bilayer TiCl$_{3}$ (space group 151) | ML-r2SCAN+rVV10 (remark: this method failed a lab check) | work of separation 0.187 J/m²
bilayer TaPtTe5 | ML-r2SCAN+rVV10 (remark: this method failed a lab check) | work of separation 0.348 J/m²
bilayer NbRuSe4 | ML-r2SCAN+rVV10 (remark: this method failed a lab check) | work of separation 0.371 J/m²
Bi$_{3}$Se$_{4}$ (2L) | ML-r2SCAN+rVV10 (remark: this method failed a lab check) | work of separation 0.315 J/m²
bilayer MoP2 (group 160) | ML-r2SCAN+rVV10 (remark: this method failed a lab check) | work of separation 0.433 J/m²
GeSe$_{2}$ (2L) | ML-r2SCAN+rVV10 (remark: this method failed a lab check) | work of separation 0.262 J/m²
WCd$_{2}$Se$_{4}$ (2L) | ML-r2SCAN+rVV10 (remark: this method failed a lab check) | work of separation 0.325 J/m²
bilayer WSe$_{2}$ (space group 160) | ML-r2SCAN+rVV10 (remark: this method failed a lab check) | work of separation 0.350 J/m²
GeAs$_{2}$ (2L) | ML-r2SCAN+rVV10 (remark: this method failed a lab check) | work of separation 0.319 J/m²
TiVS$_{4}$ (2L) | ML-r2SCAN+rVV10 (remark: this method failed a lab check) | work of separation 0.344 J/m²
NiBr$_{2}$ (2L) | ML-r2SCAN+rVV10 (remark: this method failed a lab check) | work of separation 0.220 J/m²
bilayer NaRu2O2Br6 | ML-r2SCAN+rVV10 (remark: this method failed a lab check) | work of separation 0.260 J/m²
TaFe$_{2}$As$_{2}$ (2L) | ML-r2SCAN+rVV10 (remark: this method failed a lab check) | work of separation 0.388 J/m²
VOF$_{3}$ (2L) | ML-r2SCAN+rVV10 (remark: this method failed a lab check) | work of separation 0.230 J/m²
bilayer TaNi2Te2 | ML-r2SCAN+rVV10 (remark: this method failed a lab check) | work of separation 0.371 J/m²
bilayer NbTe4I | ML-r2SCAN+rVV10 (remark: this method failed a lab check) | work of separation 0.284 J/m²